These calculated values have been blurred a little, so none is exact.

What does approximate HSE06 give for the E_bind (neutral pair from neutral constituents, positive means attraction) of a substitutional nitrogen impurity at the oxygen site complexed with a substitutional niobium impurity at the tin site in tetragonal rutile SnO2? about 1.20 eV.
We consider a substitutional aluminum impurity at the gallium site complexed with a substitutional tin impurity at the indium site in InGaZnO4 (P2/m, an ordered alloy), for which the approximate HSE06 E_bind (neutral pair from neutral constituents, positive means attraction) is 0.50 eV.
For a substitutional calcium impurity at the yttrium site complexed with a substitutional zirconium impurity at the yttrium site in cubic Y2O3 (Ia-3), the approximate HSE06 E_bind (neutral pair from neutral constituents, positive means attraction) is 5.0 eV.
The value we adopt for the approximate HSE06 E_bind (neutral pair from neutral constituents, positive means attraction) of a substitutional carbon impurity at the oxygen site complexed with an oxygen vacancy defect in beta-Ga2O3 (C2/m) is about -0.2 eV.
For a substitutional carbon impurity at the nitrogen site complexed with a substitutional tin impurity at the gallium site in GaN, we find the approximate HSE06 E_bind (neutral pair from neutral constituents, positive means attraction) to be about 3.31 eV.
The approximate HSE06 result for the E_bind (neutral pair from neutral constituents, positive means attraction) of a substitutional chlorine impurity at the sulfur site complexed with a substitutional phosphorus impurity at the sulfur site in molybdenite (MoS2) (P63/mmc) is about 1.89 eV.
The approximate HSE06 prediction for the E_bind (neutral pair from neutral constituents, positive means attraction) of Mg on Zr's site next to Sc on Zr's site in monoclinic ZrO2 (P21/c) (remark: the host may rearrange around Mg_Zr–Sc_Zr(0)) is 0.88 eV.
Approximate HSE06 puts the E_bind (neutral pair from neutral constituents, positive means attraction) for a substitutional calcium impurity at the hafnium site complexed with a substitutional nitrogen impurity at the oxygen site in m-HfO2 (remark: the host may rearrange around Ca_Hf(0)) at 2.4 eV.
The approximate HSE06 data give the E_bind (neutral pair from neutral constituents, positive means attraction) for an oxygen vacancy defect complexed with a hydrogen interstitial defect in HfO2 (Pca21) (remark: the atom fills the vacancy) as 2.47 eV.
The approximate HSE06 E_bind (neutral pair from neutral constituents, positive means attraction) for a substitutional lithium impurity at the aluminum site complexed with a substitutional scandium impurity at the aluminum site in AlN is 0.6 eV.
Q: What is the approximate HSE06 E_bind (neutral pair from neutral constituents, positive means attraction) for a substitutional oxygen impurity at the sulfur site complexed with a hydrogen interstitial defect in 2H-MoS2? A: 1.2 eV.
The approximate HSE06 data give the E_bind (neutral pair from neutral constituents, positive means attraction) for a substitutional hafnium impurity at the lanthanum site complexed with an oxygen interstitial in hexagonal La2O3 (remark: a level of Hf_La(0) may be missing) as 2.4 eV.
In the approximate HSE06 description of a substitutional silver impurity at the zinc site complexed with a substitutional nitrogen impurity at the oxygen site in ZnO, the E_bind (neutral pair from neutral constituents, positive means attraction) is about 1.0 eV.
The E_bind (neutral pair from neutral constituents, positive means attraction) for P on Ge's site next to Si on Ge's site in diamond-cubic Ge (Fd-3m), according to approximate HSE06, is 0.39 eV.
As for a substitutional magnesium impurity at the zinc site complexed with a zinc vacancy defect in ZnO, the E_bind (neutral pair from neutral constituents, positive means attraction) with approximate HSE06 comes out at -0.15 eV.
